At the ML-r2SCAN+rVV10 level, a Ti3C2Cl2 contact to ML GaSe shows an unrelaxed separation energy per unit area of 0.23 J/m2.
At the ML-r2SCAN+rVV10 level, an Ag (110) contact to ML MoSe2 shows an unrelaxed separation energy per unit area of 0.77 J/m2.